Output of a DFT surrogate for possibly hypothetical materials (not simulated directly):

The (001) surface of CsAlS4 (P4/ncc) was studied in ML-r2SCAN+rVV10, where its ionization energy equals 2.85 eV.